## Hf3Co [P-62c]
ML-DFT-r2SCAN results
unscreened plasma frequency: 2.10 eV

## amorphous SiO$_{2}$/HfO$_{2}$ with a mixed-oxide dipole layer (75% Ca, 25% C)
ML-DFT-r2SCAN results
remark: a learned potential made the glass; this method failed a lab check; the HfO2 is largely crystalline
change in threshold voltage: -0.805 V

## PtSe$_{2}$(0001) (P$\bar{3}$m1) on a LuTaO$_{4}$(010) (P2/c) substrate
ML-r2SCAN+rVV10 results
remark: this method failed a lab check
interface separation energy: 0.35 J m⁻²

## Cmc21 Si2N2O(110) on Fm-3m CaF2(110), fit 2
ML-r2SCAN+rVV10 results
remark: this method failed a lab check
interface separation energy: 1.63 J m⁻²